| compound | symmetry | method | result |
|---|---|---|---|
| F6 Mn1 Tl2 Zn1 | Fm-3m, No. 225 | ML-HSE06 | clamped-ion dielectric permittivity ε(∞) 3.1 |
| As2 Ge1 Rb2 | Ibam, No. 72 | ML-r2SCAN and r2SCAN+rVV10 | clamped-ion dielectric permittivity ε(∞) 5.8 |
| Bi1 La7 O12 | P-3m1, No. 164 | ML-HSE06 | clamped-ion dielectric permittivity ε(∞) 4.2 |
| Ba1 Mn1 Sb1 Sc1 Se6 | Pc, No. 7 | ML-HSEsol | clamped-ion dielectric permittivity ε(∞) 9 |
| As4 O15 Sr2 Tl2 | C2/m, No. 12 | ML-r2SCAN | clamped-ion dielectric permittivity ε(∞) 3.5 |
| Ca1 O8 V3 | P2₁/m, No. 11 | ML-HSE06 | clamped-ion dielectric permittivity ε(∞) 4.3 |
| RaAgSbGeS4 | C2 | ML-r2SCAN | r2SCAN high-frequency relative permittivity 6.7 |
| Ag2 Cs4 Sn3 Te12 Zn1 | P-1, No. 2 | ML-r2SCAN | r2SCAN high-frequency relative permittivity 7.7 |